Machine-learning estimates, not calculations

Within surrogate hybrid DFT (HSE06), Ga on Ge's site next to Zr on Ge's site in diamond-cubic Ge (Fd-3m) is found to have a binding energy (positive if they attract) (Ga_Ge(-1) + Zr_Ge(0) → Ga_Ge–Zr_Ge(-1)) of -0.03 eV.